Machine-learning estimates, not calculations

R-3m Sr2NBr(10-14) on P-3m1 SrMg2N2(0001) by ML-r2SCAN+rVV10 => separation work 0.59 J/m^2
marcasite-type OsSb2 (010) deposited on orthorhombic Ca2SnO4 (010) by ML-r2SCAN+rVV10 => separation work 1.73 J/m^2
hexagonal PtSb (10-10) deposited on tetragonal Hf2Si (211) by ML-r2SCAN+rVV10 => separation work 2.53 J/m^2
face-centered cubic Ni (100) deposited on chalcopyrite AgAlTe2 (110) by ML-r2SCAN+rVV10 (remark: this method failed a lab check: work of separation) => separation work 1.96 J/m^2
cubic Nb3Al2C (100) deposited on tetragonal ZrSiS (001) by ML-r2SCAN+rVV10 => separation work 1.81 J/m^2
tetragonal FePd (001) deposited on trigonal BaZnO2 (10-12) by ML-r2SCAN+rVV10 (remark: this method failed a lab check: work of separation) => separation work 2 J/m^2
C40 TaGe2 (10-10) deposited on cubic AlAs (110) by ML-r2SCAN+rVV10 (remark: this method failed a lab check: work of separation) => separation work 1.48 J/m^2
hexagonal TaB2 (10-11) deposited on α-Ti3AlC2 (0001) by ML-r2SCAN+rVV10 => separation work 4.51 J/m^2
I4/mcm CoSn2(100) on Fm-3m ScSe(100) by ML-r2SCAN+rVV10 => separation work 1.16 J/m^2
TiO2 (101) [I4_1/amd] deposited on cubic BP (110) by ML-r2SCAN+rVV10 => separation work 0.92 J/m^2
cubic Mo3Si (110) deposited on InSe (0001) [P6_3/mmc] by ML-r2SCAN+rVV10 (remark: this method failed a lab check: work of separation) => separation work 1.81 J/m^2
hexagonal TaS2 (0001) deposited on monoclinic Pd5B2 (100) by ML-r2SCAN+rVV10 => separation work 1.61 J/m^2
TaN (10-10) [P-6m2] deposited on tetragonal Mo2B (211) by ML-r2SCAN+rVV10 => separation work 2.99 J/m^2
cubic Pd3Sn (111) deposited on rhombohedral RbSmSe2 (10-14) by ML-r2SCAN+rVV10 (remark: this method failed a lab check: work of separation) => separation work 0.87 J/m^2
body-centered tetragonal In (001) deposited on emplectite BiCuS2 (001) by ML-r2SCAN+rVV10 (remark: this method failed a lab check: work of separation) => separation work 0.61 J/m^2
hexagonal MgB2 (10-11) deposited on cubic YPt3 (100) by ML-r2SCAN+rVV10 => separation work 3.95 J/m^2
cubic ScS (100) deposited on NaCl-type HoS (100) by ML-r2SCAN+rVV10 => separation work 1.72 J/m^2
trigonal Ta2C (0001) deposited on tetragonal Hf3Te2 (001) by ML-r2SCAN+rVV10 => separation work 1.76 J/m^2
CsCl-type ThTe (110) deposited on tetragonal Ti2N (110) by ML-r2SCAN+rVV10 => separation work 2.41 J/m^2
tetragonal YSi2 (001) deposited on cubic Co2MnGa (110) by ML-r2SCAN+rVV10 => separation work 3.27 J/m^2
trigonal Ni2In3 (10-10) deposited on layered LiNbO2 (0001) by ML-r2SCAN+rVV10 (remark: this method failed a lab check: work of separation) => separation work 1.15 J/m^2
L12 Ni3Si (100) deposited on hexagonal CdS (11-20) by ML-r2SCAN+rVV10 (remark: this method failed a lab check: work of separation) => separation work 2.71 J/m^2
cubic Ge (110) deposited on monoclinic Cu2SnS3 (010) by ML-r2SCAN+rVV10 => separation work 1.86 J/m^2
orthorhombic PtGe (101) deposited on cubic CdTe (110) by ML-r2SCAN+rVV10 (remark: this method failed a lab check: work of separation) => separation work 1.08 J/m^2